Surrogate-model predictions

{"formula": "orthorhombic CoGe2(201) deposited on cubic RbAu(110)", "xc": "ML-r²SCAN+rVV10", "remark": "this method failed a lab check: work of separation", "work of separation W_sep [J/m²]": 0.9}
{"formula": "fcc Ni(100) deposited on orthorhombic SrSn(010)", "xc": "ML-r²SCAN+rVV10", "work of separation W_sep [J/m²]": 1.9}
{"formula": "I4/mmm VNi3(001) on R-3m Bi2Se3(0001)", "xc": "ML-r²SCAN+rVV10", "remark": "this method failed a lab check: work of separation", "work of separation W_sep [J/m²]": 2.2}
{"formula": "TiSi2(010) [Cmcm] deposited on tetragonal Nb3B2(100)", "xc": "ML-r²SCAN+rVV10", "work of separation W_sep [J/m²]": 4.2}
{"formula": "tetragonal Nb5Se4(110) deposited on CaFe2O4-type SrY2O4(001)", "xc": "ML-r²SCAN+rVV10", "remark": "this method failed a lab check: work of separation", "work of separation W_sep [J/m²]": 0.9}
{"formula": "I4/mmm WSi2(001) on Fd-3m ScNi2(111)", "xc": "ML-r²SCAN+rVV10", "work of separation W_sep [J/m²]": 4.5}
{"formula": "β-W(110) deposited on 1:2 ordered perovskite Ba3MgNb2O9(11-20)", "xc": "ML-r²SCAN+rVV10", "remark": "this method failed a lab check: work of separation", "work of separation W_sep [J/m²]": 1.9}
{"formula": "emplectite BiCuS2(001) deposited on chalcopyrite MgGeP2(001)", "xc": "ML-r²SCAN+rVV10", "work of separation W_sep [J/m²]": 0.9}